Estimated by a model fitted to DFT

Ti5Se4(110)/Xe(100) interface by ML-estimated r²SCAN+rVV10 (remark: this method failed a lab check: work of separation) → ideal work of separation (W_sep) 0.2 J/m²